SrGd₂O₄(001)/MgSe₂(100)
functional: ML-r²SCAN+rVV10 with HSE06 band edges
remark: 4f levels left out
valence-band edge of SrGd₂O₄ above that of MgSe₂: -1.55 eV

KSmS₂(101̄4)/Cs₂HgO₂(001)
functional: ML-r²SCAN+rVV10 with HSE06 band edges
remark: 4f levels left out
valence-band edge of KSmS₂ above that of Cs₂HgO₂: 0.96 eV

F-43m InSb(111)A on Pna21 BiInO3(100)
functional: ML-r²SCAN+rVV10 with HSE06 band edges
valence-band edge of InSb above that of BiInO₃: 2.36 eV

CaTiO₃(100)/B(112̄0)
functional: ML-r²SCAN+rVV10 with HSE06 band edges
valence-band edge of CaTiO₃ above that of B: -4.06 eV

hexagonal CdSe(112̄0)/SrO(100)
functional: ML-r²SCAN+rVV10 with HSE06 band edges
valence-band edge of CdSe above that of SrO: 0.61 eV

MgBr₂(0001)/SrY₂O₄(001), lattice match 2
functional: ML-r²SCAN+rVV10 with HSE06 band edges
valence-band edge of MgBr₂ above that of SrY₂O₄: -1.75 eV

Pm-3m CsHgF3(100) on R-3 Y6WO12(11-20)
functional: ML-r²SCAN+rVV10 with HSE06 band edges
valence-band edge of CsHgF₃ above that of Y₆WO₁₂: -0.44 eV

SnO₂(110)/ZnAl₂Se₄(001), lattice match 2
functional: ML-r²SCAN+rVV10 with HSE06 band edges
valence-band edge of SnO₂ above that of ZnAl₂Se₄: -2.48 eV

MgO(100)/Ba₃MgNb₂O₉(112̄0)
functional: ML-r²SCAN+rVV10 with HSE06 band edges
valence-band edge of MgO above that of Ba₃MgNb₂O₉: 0.90 eV

SrBi₂Ta₂O₉(100)/SrS₂(112)
functional: ML-r²SCAN+rVV10 with HSE06 band edges
valence-band edge of SrBi₂Ta₂O₉ above that of SrS₂: -2.61 eV

RbCl(110)/LaP(100)
functional: ML-r²SCAN+rVV10 with HSE06 band edges
valence-band edge of RbCl above that of LaP: -4.24 eV

AgAlS₂(110)/YPtSb(110)
functional: ML-r²SCAN+rVV10 with HSE06 band edges
valence-band edge of AgAlS₂ above that of YPtSb: -1.98 eV